YMoN₂ (space group P-1) by ML-r2SCAN meta-GGA => shear modulus 147 GPa
AlGaSb (68.75% Al)–In₀.₁₂₅Al₀.₅₆₂₅Ga₀.₃₁₂₅As₀.₅Sb₀.₅ heterointerface, (110) orientation, at the in-plane lattice constant of InAs by ML-HSE06 with spin–orbit coupling (remark: this method failed a lab check) => conduction band offset Ec(In₀.₁₂₅Al₀.₅₆₂₅Ga₀.₃₁₂₅As₀.₅Sb₀.₅) − Ec(Al₀.₆₈₇₅Ga₀.₃₁₂₅Sb) -0.4 eV
Pm-3m SmRh(110) on P21/c HfO2(111) by ML-r2SCAN+rVV10 with HSE06 band edges (remark: this method failed a lab check; 4f levels left out) => ΦBn 1.3 eV
RbO₃ (space group I4/mcm) by ML-r2SCAN and HSE06 => static dielectric constant κ 4.9
TlMoO₄ (space group C2/m) by ML-DFT (PBEsol) => compression modulus 36 GPa
Ba₅Mg₃Ga₃Au₂ (space group P4/mmm) by ML-r2SCAN meta-GGA => ωp 2.6 eV
MnFeNiSn (space group F-43m), neutral vacancy on the Fe sublattice, under iron-rich conditions by ML-r2SCAN meta-GGA => formation enthalpy -0.2 eV
PdF₄(100) (Fdd2) on top of Cs₂PbCl₆(100) (Fm-3m) by ML-r2SCAN+rVV10 with HSE06 band edges => valence band offset Ev(PdF₄) − Ev(Cs₂PbCl₆) -1.6 eV
CuPdF₄ (space group Pnc2) by ML-r2SCAN+U => CBM effective mass 5 m_e
YCuS₂(100) (Pnma) on top of CuInS₂(101) (I-42d) by ML-r2SCAN+rVV10 with HSE06 band edges => valence band offset Ev(YCuS₂) − Ev(CuInS₂) -0.6 eV
Ta2Ni8P (space group P4/mmm) by ML-r2SCAN meta-GGA => formation energy -0.3 eV atom⁻¹
Li₂SiTe₂S (space group Cmc2₁) by ML-r2SCAN meta-GGA => shear modulus 13 GPa